Estimated by a model fitted to DFT

[surrogate HSE] MgO (magnesia) (space group Fm-3m), complex formed by a zirconium substitutional on magnesium and a carbon interstitial: association energy (positive = bound) for Zr(Mg)^{2+} + C(i)^{3+} -> (Zr(Mg)–C(i))^{5+} = -2.46 eV
[surrogate HSE] 3C-carborundum (space group F-43m), interstitial vanadium diffusion, q=+2: migration barrier = 2.51 eV
[ML-HSE] sinoite (disilicon dinitride oxide), complex formed by an oxygen-on-nitrogen antisite defect and an oxygen monovacancy: association energy (positive = bound) for p-type limit, EF = Ev = -1.28 eV
[estimated HSE] monoclinic gallia, complex formed by a boron substitutional on gallium and a molybdenum substitutional on gallium: association energy (positive = bound) for B(Ga)^{0} + Mo(Ga)^{2+} -> (B(Ga)–Mo(Ga))^{2+} = 0.27 eV
[estimated HSE] HfO2 (space group Pca21), Mg on Hf's site next to interstitial Be (remark: shallow levels aren't counted): (0/2-) defect level above the top of the valence band = 4.94 eV
[ML-HSE] alpha-aluminium oxide, complex formed by a molybdenum substitutional on aluminum and a phosphorus substitutional on aluminum (remark: shallow levels aren't counted): (4+/3+) defect level below the bottom of the conduction band = 6.32 eV
[ML-estimated HSE] zircon-type hafnium orthosilicate, complex formed by a tungsten substitutional on silicon and a zinc substitutional on hafnium (remark: shallow levels aren't counted): acceptor ionization energy (0/-) = 4.27 eV
[ML-estimated HSE] low quartz (silicon dioxide), complex formed by an oxygen monovacancy and a lithium interstitial: association energy (positive = bound) for V(O)^{0} + Li(i)^{-} -> (V(O)–Li(i))^{-} = 0.88 eV
[ML-estimated HSE] diamond cubic elemental silicon, complex formed by arsenic at a substitutional site and a manganese interstitial: association energy (positive = bound) for As(Si)^{+} + Mn(i)^{0} + e⁻ -> (As(Si)–Mn(i))^{0} = 0.36 eV
[ML-predicted HSE] C (carbon) (space group Fd-3m), complex formed by a lithium interstitial and a vanadium interstitial: association energy (positive = bound) for neutral pair from neutral constituents = 3.41 eV
[estimated HSE] diamond-cubic germanium, complex formed by gallium at a substitutional site and magnesium at a substitutional site: association energy (positive = bound) for Ga(Ge)^{-} + Mg(Ge)^{2-} + h⁺ -> (Ga(Ge)–Mg(Ge))^{2-} = -0.35 eV
[ML-predicted HSE] monoclinic zirconium oxide, complex formed by a gallium substitutional on zirconium and an iodine substitutional on oxygen: association energy (positive = bound) for Ga(Zr)^{0} + I(O)^{2+} -> (Ga(Zr)–I(O))^{2+} = 2.16 eV
[surrogate r²SCAN] zircon-type ZrSiO4 (space group I41/amd), diffusion of oxygen-site sulfur via oxygen vacancies, q=+2: migration barrier = 2.34 eV
[ML-estimated HSE] wurtzite gallium(III) nitride, complex formed by a hafnium substitutional on gallium and a gallium monovacancy (remark: shallow levels aren't counted): acceptor ionization energy (0/-) = 1.38 eV
[ML-HSE] c-boron monoarsenide, complex formed by a sulfur substitutional on arsenic and an arsenic monovacancy: association energy (positive = bound) for S(As)^{+} + V(As)^{0} -> (S(As)–V(As))^{+} = 0.43 eV
[ML-r²SCAN] ZnSe (space group F-43m), Si migration by the interstitial mechanism, zinc-blende, charge +1: migration barrier = 0.67 eV